Estimates for ideal, clean interfaces

With estimated r²SCAN+rVV10, we obtain for Fd-3m YIr2(100) on Fm-3m HfB12(110) a work of separation of 4.13 J/m².